Estimates, from a fitted model

compound | ML-estimated Debye temperature [K]
LaAlSeSO: 295
IrMn3Sb: 294
La5AgSn3: 180
tetragonal LaSb3F (I4mm, no. 107): 217
SrSiPt3: 234
Rh0.1W4.9SiB2: 429
NiPO3: 492
YGa1.7In0.3: 308